Please note that all values here are machine-learned estimates of the indicated method's results, not actual calculations or measurements. Some random noise has been added.

For a system consisting of the Nb interstitial adjacent to the Nb interstitial in germanium, the ML-HSE complex binding energy (energy cost of separating the pair) for neutral pair from neutral constituents is 1.9 eV.
Within ML-HSE, the binding energy of the added interstitial for interstitial ruthenium attached to a monovacancy with four Zn substituted in its first shell in diamond-cubic Ge (Fd-3m) (remark: all defects neutral) comes to 1.8 eV.
In ML-HSE, the interstitial-to-cluster binding energy associated with a single chromium interstitial bound to a vacancy with four Ga on neighbouring lattice sites in diamond cubic Si (Fd-3m) (remark: all defects neutral) is 1.84 eV.
The ML-HSE functional places the Eb (positive means attraction) for neutral defects for a nearest-neighbor P_Si–Na_Si pair in zincblende SiGe (long-range-ordered alloy) at 1.3 eV.
Question: For the dopant-decorated vacancy SiSnV in diamond-cubic germanium (remark: all defects neutral), what is the cumulative binding energy in ML-HSE? Answer: about 0.7 eV.
We consider a cluster of one Mg and two Te substituted next to a vacancy in α-germanium, for which the ML-HSE total binding energy (neutral cluster relative to all its separate neutral parts, positive if bound) is 6.7 eV.
Density functional theory with ML-HSE puts the association energy (positive if bound) for neutral pair from neutral constituents for In on Ge's site next to vanadium on Ge's site in diamond-cubic Ge (Fd-3m) at 0.6 eV.
With exchange and correlation described by ML-HSE, the binding energy Eb (positive = bound) for neutral pair from neutral constituents for a defect pair of a S interstitial and a C substitutional (S(i)–C(Ge)) in diamond-cubic Ge is 1.03 eV.
Question: For the defect in diamond cubic Si (Fd-3m) made by adding an interstitial sulfur atom to a vacancy decorated with four Ge on adjacent substitutional sites, what is the capture energy (drop in energy on adding one neutral interstitial to the neutral cluster) in ML-HSE? Answer: 4.5 eV.
This section concerns the sulfur-aluminum pair (S(Si)–Al(i)) in zinc-blende Si0.5Ge0.5 (long-range-ordered alloy), whose pairing energy (positive if bound) for neutral pair from neutral constituents in ML-HSE is about 2.17 eV.
Using ML-HSE, we find that the pairing energy (isolated defects minus complex) for neutral pair from neutral constituents for a Sr–Ni defect pair (Sr_Si–Ni_i) in Si is 2.2 eV.
Here the binding energy Eb (positive = bound) for neutral pair from neutral constituents for a complex of substitutional S and Pt in an interstitial position in diamond-cubic Ge (Fd-3m) is given by ML-HSE as 1.3 eV.
